ML-r²SCAN predicts that Ta4Ni5In (P4/mmm) has a plasma frequency of 4.95 eV.
ML-r²SCAN gives FNiRh2 (R-3m) a plasma frequency of 4.69 eV.
ML-r2SCAN, from the Fermi surface gives Sr2Nb5O9 (P4/mmm) a mean plasma frequency of 3.08 eV.
ML-r²SCAN predicts that FeMgAu₆ (C2/m, #12) has a plasma frequency of 4.99 eV.